Surrogate-model predictions

Q: What does ML-predicted r2SCAN+rVV10 give for BP(110) covered by BaCl2(100)?
A: The work of separation per unit area is 0.67 J/m2.

Task: estimate the ML-predicted r2SCAN+rVV10 result for Fm-3m Cu(110) on P63/mmc MoSe2(0001) (remark: this method failed a lab check: work of separation).
Answer: work of separation per unit area 1.11 J/m2

Task: estimate the ML-predicted r2SCAN+rVV10 result for Hf2Ge(112) covered by Er(0001).
Answer: work of separation per unit area 3.03 J/m2

Q: What does ML-predicted r2SCAN+rVV10 give for CdTe(111)B covered by Pd13Te3(111) (remark: this method failed a lab check: work of separation)?
A: The work of separation per unit area is 1.78 J/m2.

Task: estimate the ML-predicted r2SCAN+rVV10 result for cubic CsPbBr3(100) covered by SmRh(111) (remark: this method failed a lab check: work of separation).
Answer: work of separation per unit area 1.38 J/m2

Task: estimate the ML-predicted r2SCAN+rVV10 result for La2Hf2O7(110) covered by LaRu2(110) (remark: this method failed a lab check: work of separation).
Answer: work of separation per unit area 1.34 J/m2

Task: estimate the ML-predicted r2SCAN+rVV10 result for P63/mmc La(0001) on Fm-3m NaF(100) (remark: this method failed a lab check: work of separation).
Answer: work of separation per unit area 0.46 J/m2

Q: What does ML-predicted r2SCAN+rVV10 give for Fm-3m TaN(100) on I-42m Cu2ZnSiTe4(001) (remark: this method failed a lab check: work of separation)?
A: The work of separation per unit area is 1.06 J/m2.

Q: What does ML-predicted r2SCAN+rVV10 give for TbAs(100) covered by In(001)?
A: The work of separation per unit area is 0.81 J/m2.

Task: estimate the ML-predicted r2SCAN+rVV10 result for ZrS(001) covered by FePt(001).
Answer: work of separation per unit area 2.27 J/m2

Task: estimate the ML-predicted r2SCAN+rVV10 result for ZrGe(010) covered by Hf2Si(101).
Answer: work of separation per unit area 3.04 J/m2

Q: What does ML-predicted r2SCAN+rVV10 give for Ba2PCl(10-14) covered by LaS(100) (remark: this method failed a lab check: work of separation)?
A: The work of separation per unit area is 0.65 J/m2.

Q: What does ML-predicted r2SCAN+rVV10 give for I-42m Cu2ZnSiTe4(001) on P42/mnm FeGa3(001)?
A: The work of separation per unit area is 1.39 J/m2.

Q: What does ML-predicted r2SCAN+rVV10 give for Mn2Au(110) covered by PtCoO2(11-20)?
A: The work of separation per unit area is 2.83 J/m2.

Task: estimate the ML-predicted r2SCAN+rVV10 result for Sr2ZnN2(001) covered by Ce2N2Se(01-11).
Answer: work of separation per unit area 0.92 J/m2

Task: estimate the ML-predicted r2SCAN+rVV10 result for Rh(111) on Ta-ended TaN(10−12) (tungsten carbide structure) (remark: this method has passed no lab check, and failed one on pairs that react).
Answer: interface separation energy 5.22 J/m2

Q: What does ML-predicted r2SCAN+rVV10 give for TlBr(100) covered by ZnTe(100)?
A: The work of separation per unit area is 0.31 J/m2.

Q: What does ML-predicted r2SCAN+rVV10 give for TiGe2(111) covered by Mo3Si(100)?
A: The work of separation per unit area is 3.73 J/m2.

Task: estimate the ML-predicted r2SCAN+rVV10 result for PbO(100) covered by CuAl2(211) (remark: this method failed a lab check: work of separation).
Answer: work of separation per unit area 0.57 J/m2

Task: estimate the ML-predicted r2SCAN+rVV10 result for La2O2Te(102) covered by ThNi2(10-10) (remark: this method failed a lab check: work of separation).
Answer: work of separation per unit area 1.23 J/m2

Q: What does ML-predicted r2SCAN+rVV10 give for TiSi2(010) (Cmcm) covered by Au(100)?
A: The work of separation per unit area is 2.85 J/m2.

Q: What does ML-predicted r2SCAN+rVV10 give for YF3(001) (β-YF3 structure) covered by Pd(001) (remark: this method failed a lab check: a work of adhesion's change between two substrates)?
A: The interface separation energy is 0.76 J/m2.

Q: What does ML-predicted r2SCAN+rVV10 give for TlBiTe2(10-14) covered by BaF2(110)?
A: The work of separation per unit area is 0.43 J/m2.

Q: What does ML-predicted r2SCAN+rVV10 give for Os(0001) on AlF3(01−12) (rhombohedral trifluoride structure) (remark: this method failed a lab check: a work of adhesion's change between two substrates)?
A: The interface separation energy is 0.46 J/m2.

Q: What does ML-predicted r2SCAN+rVV10 give for Ru(10-11) covered by TaN(11-20) (P-62m)?
A: The work of separation per unit area is 3.46 J/m2.

Task: estimate the ML-predicted r2SCAN+rVV10 result for Hf2S(0001) covered by TiRu(111).
Answer: work of separation per unit area 4.8 J/m2

Q: What does ML-predicted r2SCAN+rVV10 give for Ru(0001) covered by Ta(111)?
A: The work of separation per unit area is 5.07 J/m2.

Q: What does ML-predicted r2SCAN+rVV10 give for P-6m2 ZrTe(11-20) on Pnnm RuSb2(010) (remark: this method failed a lab check: work of separation)?
A: The work of separation per unit area is 1.33 J/m2.

Task: estimate the ML-predicted r2SCAN+rVV10 result for ferroelectric orthorhombic HfO2(100) covered by KI(110).
Answer: work of separation per unit area 0.42 J/m2

Q: What does ML-predicted r2SCAN+rVV10 give for Mo3Ga(110) covered by Zr(0001)?
A: The work of separation per unit area is 4.45 J/m2.

Task: estimate the ML-predicted r2SCAN+rVV10 result for SrTe(100) covered by Sn(110) (remark: this method failed a lab check: work of separation).
Answer: work of separation per unit area 0.46 J/m2

Q: What does ML-predicted r2SCAN+rVV10 give for Zr(0001) covered by ThSe(100)?
A: The work of separation per unit area is 2.06 J/m2.